ML-r2SCAN+rVV10 predicts that the (0001) face of Fr4CdW2O6F6 (R-3m) has an ionisation energy of 5.61 eV.
ML-DFT-r2SCAN predicts that the (0001) face of Cs2Ni2Ag (R-3m) has an E_ads(O) from r2SCAN of -0.18 eV.
ML-DFT-r2SCAN gives the (331) face of fluorite CaF2 (from the bulk band edges) an ionisation energy of 7.96 eV.
ML-DFT-r2SCAN gives NaScS2 (I4_1/amd) a shear modulus of 42.8 GPa.
ML-r2SCAN+rVV10 predicts that Y4Sr2O5Se3 (P1) (remark: without LO-TO splitting) has a highest phonon wavenumber at q = 0 (without LO–TO splitting) of 560 1/cm.
ML-DFT-r2SCAN gives the (310) face of Mg2Ge2As3P (C2) a surface formation energy of 0.75 J/m2.
ML-DD-RSH-CAM predicts that N on Se's site in YSeF (P21/m) (remark: further charges may be stable) has a (0/−1) CTL above the VBM of 1.14 eV.
ML-DFT-HSE06 gives interstitial F in CaGaF5 (C2221) (remark: further charges may be stable) a (+1/0) CTL above the VBM of 1.18 eV.